Properties predicted by machine learning for real and hypothetical materials:

We ran ML-r²SCAN+U shifted to the HSE06 gap on TiSO4 (P1) and found that its direct absorption onset at α = 10 μm⁻¹ is 3.31 eV.
When monoclinic potassium sodium neptunium oxide (K₂NaNpO₄) (P2/m, No. 10) is calculated with ML-r²SCAN shifted to the HSE06 gap, the direct absorption onset at α = 10 μm⁻¹ is 4.90 eV.